Estimates, from a fitted model

For each compound: ML-estimated enthalpy of formation ΔH_f [eV/atom]; ML-estimated atomic volume [Å³ per atom]
S4SiTh: -1.56 23.5
Y2.96Th0.04Co5O12: -2.37 10.82
Pu5Fe3: -0.09 19.54
Th2Nb2Rh2N2O9: -2.45 12.66
U2Li3Ge: -0.27 19.48
W3Np: 0.09 17.70
U1.95Ti1.05O6: -3.58 12.65
Ba2PaO3: -3.06 19.05
ThFeS3: -1.57 20.3
PuCo4: -0.15 13.70
ThGe13: -0.11 20.7
Zr0.94U0.06H1.96: -0.57 9.41
Sr2UCd2GePd: -0.53 26.2
Cs4NpO5: -2.31 23.5
USn2: -0.33 25.9
Ca2U2WO11: -3.13 14.32